Formula; Space group; System; Method; Remark; Result
non-crystalline SiO2-ZrO2-Al2O3 (38.4 mol% ZrO2 and 13 mol% Al2O3, balance SiO2); -; -; ML-r²SCAN+rVV10; a learned potential made the glass; ΔE_f -3.22 eV atom⁻¹
Cu3Zr/ZrO2 gate stack; -; -; ML-DFT-r2SCAN; a learned potential made the glass; work per unit area to separate the interface without relaxation 2.64 J/m2
hexagonal Cd2InAlO5; P63/mmc, #194; (10-12) surface plane, from the bulk band edges; ML-DFT-HSE06; -; ionization potential 6.81 eV
orthorhombic Ba2Ac2S5; Cmce, #64; temperature: 300; ML-r²SCAN+rVV10; -; mean κ_lat at 300 K with no phonon–isotope scattering (r2SCAN phonon BTE) 1.54 W m⁻¹ K⁻¹
Ta3Ir4Al2Sb3; P-43m; -; ML-r²SCAN+rVV10; -; predicted band gap 0.77 eV
orthorhombic PdS2; Pbca, #61; N at the S position, in the growth regime where the defect forms most readily; ML-r²SCAN+rVV10 with HSE06 band edges; further charges may be stable; formation energy ΔE_f with the Fermi level at the center of the bandgap 3.09 eV
trigonal Pb5Ta4O15; P-3c1, #165; T = 300 K; ML-DFT-r2SCAN; -; isotope-pure lattice thermal conductivity (LTC) 1.32 W m⁻¹ K⁻¹
triclinic Gd2Y2HfCu2O10; P-1, #2; -; ML-DFT-r2SCAN; -; mean κ_lat at 300 K with no phonon–isotope scattering (r2SCAN phonon BTE) 3.7 W m⁻¹ K⁻¹
non-crystalline Y0.9La0.1O1.5; -; -; ML-r²SCAN with HSE06's shift; "a learned potential made the glass; this method failed a lab check"; predicted Tauc gap 5.17 eV
hexagonal La2Fe2Ge; P-6, #174; -; ML-DFT-r2SCAN; -; ħω_p 1.61 eV
monolayer MoSi2N4 on Zn(0001); -; -; ML-r²SCAN+rVV10 with HSE06 band edges; this method failed a lab check; electron injection barrier 0.35 eV
tetragonal Cu2CdGeSe4(001)/tetragonal Sr4As2O(001); -; -; ML-r²SCAN+rVV10 with HSE06 band edges; -; valence band offset of Cu2CdGeSe4 with respect to Sr4As2O -0.39 eV
triclinic KAlAs2O7; P-1, #2; T = 300 K; ML-DFT-r2SCAN; -; isotope-pure lattice thermal conductivity (LTC) 2.01 W m⁻¹ K⁻¹
rhombohedral Ba3AgUS6; R-3c, #167; -; ML-r²SCAN+rVV10 and PBEsol+U; -; static dielectric constant 15.8
orthorhombic DyFe2Co2B; Cmm2, #35; -; ML-DFT-r2SCAN; -; bulk modulus K 153 GPa
Cr2N; P4/mmm; -; ML-DFT-r2SCAN; -; bulk modulus K 163 GPa
tetragonal ZnInGa2; P4/mmm, #123; -; ML-DFT-r2SCAN; -; bulk modulus K 57 GPa
monoclinic C12H19CaN2O4Cr; Pc, #7; -; ML-r²SCAN+rVV10; -; formation energy -0.42 eV atom⁻¹
monoclinic Ba9Bi2Sb6; P21/c, #14; -; ML-r²SCAN+rVV10; -; bulk modulus K 28.8 GPa
monolayer GaS on ZrTe2; -; -; ML-r²SCAN+rVV10 with HSE06 band edges; this method failed a lab check; electron injection barrier 1.41 eV
tetragonal ThCo2Si2; I4/mmm, #139; -; ML-DFT-PBEsol; -; shear modulus G 91 GPa
HfGe2/BAs(001) Schottky contact; -; -; ML-DFT-r2SCAN; -; areal energy density of the interface 0.64 J/m2
ZnTe0.9375S0.0625/In0.125Al0.875As0.125P0.0625Sb0.8125 interface on a (001) ZnTe substrate; -; -; ML-HSE06 with spin–orbit coupling; this method failed a lab check; conduction band offset of In0.125Al0.875As0.125P0.0625Sb0.8125 with respect to ZnS0.0625Te0.9375 -0.06 eV
CuZn(110)/1L ZrSe2; -; -; ML-r²SCAN+rVV10 with HSE06 band edges; this method failed a lab check; electron injection barrier 0.24 eV
Sc2Co6B; Fm-3m; (331) surface; ML-DFT-r2SCAN; -; DFT-r2SCAN HCOO adsorption energy -3.46 eV
hexagonal CrGeC6; P63mc, #186; -; ML-DFT-r2SCAN; -; static dielectric constant 11.6
non-crystalline Ga35S33Se24Si8; -; -; ML-r²SCAN+D3; a learned potential made the glass; formation energy E_f -0.63 eV atom⁻¹
YSe/6H-SiC(0001) Schottky contact; -; -; ML-DFT-r2SCAN; -; areal energy density of the interface 1.58 J/m2
monoclinic Ta29PN50; Cm, #8; neutral N vacancy, at the N-rich extreme; ML-DFT-r2SCAN; -; E_form 0.78 eV
enargite-type Cu3PS4; -; H interstitial; an ML model of the study of a defect (r²SCAN, against HSE06's band edges); further charges may be stable; ΔH_f of the defect at E_F = E_VBM + E_g/2 in its most favorable growth limit 1.90 eV
Al0.8Dy0.2O1.5 in contact with 4H-SiC; -; -; ML-r²SCAN with hybrid band edges; "a learned potential made the glass; this method failed a lab check; 4f levels left out"; electron barrier height 0.91 eV
triclinic Ba3SrCa2Ti6N12; P-1, #2; (10-2) surface plane; ML-DFT-r2SCAN; -; surface formation energy 1.12 J/m2